Ti2NiIrC (P4/mmm) was studied in ML-r2SCAN, where its energy of formation equals -0.6 eV per atom.
Within ML-r2SCAN, LaMoN3 (P4mm) is found to have a plasma frequency of 1.7 eV.
Within ML-r²SCAN+rVV10, Fe (110) grown on Cu (100), lattice match 4 (remark: this method failed a lab check) is found to have a work of separation of 3.9 J/m².
Within ML-r²SCAN+rVV10 with HSE06 band edges, Re(0001) on LiF(110) (rock salt structure) is found to have an electron barrier of 6.0 eV.
Ca5Au2 on 4H-SiC(0001) was studied in ML-r2SCAN, where its interface energy equals 1.4 J/m².
Within ML-r2SCAN, a (113)-oriented Hf7Nb2Ni14Th8Ti surface (Fdd2) is found to have a work function of 3.4 eV.
Within ML-r²SCAN+rVV10, amorphous Al0.83B0.12Si0.05O0.416N0.739 (remark: a learned potential made the glass) is found to have a density of 3.0 g/cm³.
InN/Al0.0625Ga0.9375N on GaN(10−10) was studied in ML-HSE06 + spin-orbit coupling (remark: this method failed a lab check), where its hole barrier from the first layer into the second equals 0.8 eV.
A neutral Ga-site vacancy (V_Ga) in ordered GaSb0.125As0.875 (F-43m) (Ga-rich growth conditions) was studied in ML-r²SCAN+rVV10, where its defect formation energy equals 2.9 eV.
Within ML-r²SCAN+rVV10 with HSE06 band edges, As at the S position (As_S) in Ba2P2S6 (P2_1/c) (remark: further charges may be stable) is found to have a transition level above valence band (0/-1) of 1.9 eV.
Within ML-r2SCAN, amorphous (Ta2O5)0.641(Sc2O3)0.301(GeO2)0.058 (remark: a learned potential made the glass) is found to have a formation energy of -3.0 eV/atom.
In3O10PbSi2 (P4/mmm) was studied in ML-r²SCANh, where its energy of formation equals -2.1 eV per atom.